Calculated results with some random noise added

B4 ZnO, gallium-copper pair (Ga(Zn)–Cu(Zn)) by approximate DFT-HSE06 -> E_bind for Fermi level at the conduction band minimum (positive if bound) 0.3 eV